Values estimated by a neural network for possibly hypothetical materials (not first-principles results):

cadmium(0001) bonded to lithium carbonate (001)
functional: ML-r²SCAN+rVV10
remark: this method failed a lab check
work of separation W_sep: 0.3 J m-2

ruthenium(0001) bonded to brookite-structured titanium dioxide (110)
functional: ML-r²SCAN+rVV10
remark: this method failed a lab check
work of separation W_sep: 1.4 J m-2

zirconium(0001) bonded to zinc oxide (10−10)
functional: ML-r²SCAN+rVV10
remark: this method failed a lab check
work of separation W_sep: 3.0 J m-2

scandium trialuminide (111) bonded to nickel germanide (011)
functional: ML-r²SCAN+rVV10
remark: this method failed a lab check
work of separation W_sep: 2.3 J m-2

nickel(111) bonded to titanium nitride (110)
functional: ML-r²SCAN+rVV10
remark: this method failed a lab check
work of separation W_sep: 3.6 J m-2

iron(110) bonded to disilicon dinitride oxide (010)
functional: ML-r²SCAN+rVV10
remark: this method failed a lab check
work of separation W_sep: 2.7 J m-2

silver(111) bonded to Si-terminated trivanadium silicide (111)
functional: ML-r²SCAN+rVV10
remark: this method failed a lab check
work of separation W_sep: 2.4 J m-2

copper(001) bonded to tetragonal zirconia-structured zirconia(001)
functional: ML-r²SCAN+rVV10
remark: this method failed a lab check
work of separation W_sep: 1.0 J m-2